crystal; symmetry; system; functional; valence band maximum below the vacuum level [eV]
Ag3Sn2Ge3As6; Pcca; (111) surface; ML-r2SCAN+rVV10; 4.86